{"compound": "CaZnTi2O6", "space_group": "P42mc", "method": "ML-r2SCAN+U and HSE06", "lattice contribution to the static dielectric constant": 78}
{"compound": "MgZnSiTe4", "space_group": "I-4", "method": "ML-r2SCAN and r2SCAN+rVV10", "lattice contribution to the static dielectric constant": 2.3}
{"compound": "CoGaSeO6", "space_group": "P42nm", "method": "ML-r2SCAN+U", "lattice contribution to the static dielectric constant": 7}
{"compound": "CsMgH3", "space_group": "P63/mmc", "method": "ML-r²SCAN", "lattice contribution to the static dielectric constant": 5}
{"compound": "Al2CdAg2SnS5O2", "space_group": "P-1", "method": "ML-r2SCAN and r2SCAN+rVV10", "lattice contribution to the static dielectric constant": 4.1}
{"compound": "zinc vanadium oxide Zn2V2O7", "space_group": "Cmc2_1", "method": "ML-r²SCAN", "lattice contribution to the static dielectric constant": 12}
{"compound": "CdGaSbSe", "space_group": "R3m", "method": "ML-r2SCAN and r2SCAN+rVV10", "lattice contribution to the static dielectric constant": 2.6}
{"compound": "Li8Ge2MoN2O8", "space_group": "C2", "method": "ML-r²SCAN", "lattice contribution to the static dielectric constant": 6}